Estimated by a model fitted to DFT

4H-silicon carbide, palladium-on-silicon substitution neighboring a silicon-on-carbon antisite defect (Pd$_{\mathrm{Si}}$–Si$_{\mathrm{C}}$)
functional: surrogate hybrid DFT (HSE06)
binding energy E$_b$ (Pd$_{\mathrm{Si}}^{×}$ + Si$_{\mathrm{C}}^{×}$ → (Pd$_{\mathrm{Si}}$-Si$_{\mathrm{C}}$)$^{×}$, positive if bound): 1.32 eV